Approximate values: calculated results with some random noise added.

For the partition energy (inside Si less inside Si0.75Ge0.25) of Be_Ge or Be_Si at the interface between Si and the Si<sub>0.75</sub>Ge<sub>0.25</sub>(001) substrate (1.66×10¹⁴ atoms/cm²) (remark: the alloy is an ordered stand-in), approximate r²SCAN yields 0.28 eV.
Note that the approximate HSE06 binding energy (positive if they attract) (Fermi level at mid-gap) for Li at an interstitial site complexed with a B-on-Si substitution in quartz (SiO<sub>2</sub>) (P3<sub>2</sub>21, No. 154) is about 1.46 eV.
With exchange and correlation described by approximate HSE06+SOC, the hole barrier from the first layer into the second for the junction between GaAs and Si<sub>0.125</sub>Ge<sub>0.875</sub> on a (110) GaAs substrate is -0.5 eV.
At the approximate HSE06+SOC level, the electron barrier from the first layer into the second for the junction between In<sub>0.9375</sub>Al<sub>0.0625</sub>As and In<sub>0.1875</sub>Al<sub>0.0625</sub>Ga<sub>0.75</sub>Sb on a (001) GaSb substrate is about 0.86 eV.
Estimated migration barrier (in all three dimensions) for diffusion of B-site Ga via B vacancies in BAs (F-43m, No. 216, zinc-blende, charge state -3) (remark: The r2SCAN search in 216 sites also met a path whose top is at only about 3.4 eV) (approximate HSE06): 4.13 eV.
What does approximate r²SCAN give for the segregation energy (from the interior of GaSb) of H as an interstitial at the interface of InAs on GaSb(001) (1.33×10¹⁴ per cm²)? about 0.0 eV.
In this work, the hole barrier from the first layer into the second for Al0.0625Ga0.9375As0.625P0.375/GaAs on GaAs(001) at the approximate HSE06+SOC level is -0.29 eV.
For a Ni/CdZnTe<sub>2</sub>(110) Schottky junction (remark: this method failed a lab check: a barrier's change between two contacts on one III–V crystal; this method failed a lab check: a barrier's change between two nitrides or other such compounds on Si or Ge), the hole barrier at the approximate r²SCAN with HSE06 band edges level of theory is about 0.72 eV.
Approximate r²SCAN migration barrier (in all three dimensions) for interstitial Ca diffusion in GaP (F-43m, No. 216, zinc-blende, charge state +2): 1.0 eV.
Using approximate HSE06, we find that the energy relative to the main interface site (in place of Ge, in the second atomic layer of Si0.75Ge0.25) for Be in place of Ge or Si at the interface of Si0.75Ge0.25 on Si(110) (1.19×10¹⁴ per cm²) (remark: the alloy is an ordered stand-in) is about 0.07 eV.
The value we adopt for the approximate HSE06 metastable transition level below conduction band (-2/-3) of a Sn-on-Hf substitution complexed with a La-on-Hf substitution in baddeleyite-type HfO<sub>2</sub> is 1.44 eV.
At the approximate HSE06+SOC level, the electron barrier from the first layer into the second for the junction between GaAs<sub>0.3125</sub>Sb<sub>0.6875</sub> and AlSb on a (001) GaSb substrate is about 0.87 eV.
The electron barrier for a Ru<sub>5</sub>Si<sub>3</sub>(110) contact on PbTe(110) (remark: this method failed a lab check: a barrier's change between two metals on one substrate), according to approximate r²SCAN+rVV10 with HSE06 band edges, is -0.32 eV.
